Estimates, from a fitted model

For each compound: ML-estimated longitudinal sound velocity v_L [km/s]; ML-estimated melting temperature [K]
TaCu$_2$BiSeO$_4$, 3.93, 1300
Ti$_2$SeC, 7.1, 2500
Ba$_2$Si$_4$Al$_4$O$_{17}$, 6.4, 1900
Na$_{0.9}$Ca$_{0.1}$Al$_{1.09}$Si$_{2.91}$O$_8$, 6.7, 1500
Ni$_{0.592}$Co$_{0.148}$Fe$_{0.18}$Mg$_{0.08}$Al$_{1.99}$O$_4$, 8.9, 2000
Ca0.6Eu0.4, 2.90, 990
Pnma Cu$_2$HgSe$_2$, 3.26, 1000
Y$_{0.05}$In$_{1.95}$O$_3$, 5.9, 2100
Na$_2$O$_{0.97}$S$_{0.03}$, 6.0, 1300
Pmn2$_1$ Pr$_4$CrClO$_8$, 5.0, 2000
VMo2, 6.1, 2400
Ta3MnC2 (#194), 5.6, 2700
EuZnGeSe4, 3.33, 1200
BiTe3Yb, 2.82, 1200
Cu$_{2.89}$Ag$_{0.11}$SbSe$_4$, 3.92, 870
Ca$_2$ZnSb$_2$B$_2$P$_2$, 4.82, 1200
Ca$_{0.98}$Ba$_{0.02}$Zn$_2$Sb$_2$, 3.85, 1200
InCu$_{0.27}$Ag$_{0.73}$Te$_2$, 3.27, 1000
F$_2$, 2.49, 78
K$_2$ZnGe$_3$Te$_8$, 2.47, 780
I$\bar{4}$2d Cu$_{0.9}$Ag$_{0.1}$InTe$_2$, 3.50, 1000
RbBa$_3$HfF$_{11}$, 3.86, 1300
C2/m K$_2$Lu$_4$Cu$_4$S$_9$, 4.38, 1500
Y$_{0.99}$Eu$_{0.01}$OCl, 5.4, 1800
Sc$_2$TiFeO$_6$, 7.8, 1900
I4/mmm K$_{0.3}$Sr$_{0.7}$Fe$_2$As$_2$, 4.26, 1500
Te$_{0.1}$Sn$_{0.9}$S, 3.24, 940
Fm$\bar{3}$m LiBiSe$_2$, 3.17, 1100
HfFeMo, 4.80, 2000
Zr$_3$InCN, 6.4, 2300
Cd$_2$Ge$_2$As$_3$P, 4.41, 980
Ti$_2$FeSb$_2$Pd, 5.2, 1500